Rough figures, taken from calculations and perturbed at random.

In the case of Au3W on top of alumina (remark: a learned potential made the glass), the unrelaxed work of adhesion from approximate r2SCAN meta-GGA is about 0.3 J/m^2.
Note on largely disordered Hf3Ca on top of hafnium oxide, interfacial oxygen 4.5 nm⁻² (remark: a learned potential made the glass): unrelaxed work of adhesion with approximate r2SCAN meta-GGA is about 3.85 J/m^2.
The approximate r2SCAN+rVV10 functional places the rigid work of separation for molybdenum diselenide monolayer contacted by aluminum (111) at 0.63 J/m^2.
Property: rigid work of separation; system: gallium telluride monolayer contacted by tungsten disilicide (110); approximate r2SCAN+rVV10 value: 1.42 J/m^2.
At the approximate r2SCAN+rVV10 level, the rigid work of separation for molybdenum diselenide monolayer contacted by scandium (10-10) (remark: the sheet didn't stay whole) is about 3.58 J/m^2.
The unrelaxed work of adhesion that approximate r2SCAN meta-GGA assigns to crystalline Mo on amorphous HfO2 (remark: a learned potential made the glass) is 2.13 J/m^2.
The unrelaxed work of adhesion obtained with approximate r2SCAN meta-GGA for Al3Mo on amorphous HfO2 (remark: a learned potential made the glass) is about 2.2 J/m^2.
Q: What is the approximate r2SCAN meta-GGA unrelaxed work of adhesion for crystalline MoTi on top of alumina (remark: a learned potential made the glass)? A: about 3.7 J/m^2.
The approximate r2SCAN+rVV10 rigid work of separation for monolayer MoS2 on Ni(111) is about 1.41 J/m^2.
Approximate r2SCAN meta-GGA puts the unrelaxed work of adhesion for OsSr on top of hafnium oxide (remark: a learned potential made the glass) at 1.92 J/m^2.
The value we adopt for the approximate r2SCAN meta-GGA unrelaxed work of adhesion of crystalline ScVN2 on top of hafnium oxide (remark: a learned potential made the glass) is about 2.36 J/m^2.
Evaluating the rigid work of separation for arsenene monolayer contacted by molybdenum disilicide (110) with approximate r2SCAN+rVV10 gives about 1.4 J/m^2.
The approximate r2SCAN meta-GGA data give the unrelaxed work of adhesion for Al3Ca on amorphous HfO2 (remark: a learned potential made the glass) as about 1.85 J/m^2.
